Properties predicted by machine learning for materials that may not exist:

SrAuAs (P63/mmc) | ML-r2SCAN | permittivity at 633 nm (ε2) 12.5
Mg<sub>2</sub>In<sub>3</sub>Ga<sub>9</sub>Sn<sub>9</sub>Pd<sub>10</sub> (#63) | ML-r2SCAN | permittivity at 633 nm (ε2) 24.3
Ca3La3Ga (Cmcm) | ML-r2SCAN | permittivity at 633 nm (ε2) 16.8
Sc4Co17Ni (Pm) | ML-r2SCAN | permittivity at 633 nm (ε2) 23.7
TiCrFeSn (Fmmm) | ML-r2SCAN | permittivity at 633 nm (ε2) 22.5
Ca<sub>3</sub>AuGa (#69) | ML-r2SCAN | permittivity at 633 nm (ε2) 10.5
ZrPdNiAl (#216) | ML-r2SCAN | permittivity at 633 nm (ε2) 12.4
Mg<sub>3</sub>Ir<sub>3</sub>Zn<sub>2</sub>B (#189) | ML-r2SCAN | permittivity at 633 nm (ε2) 18.0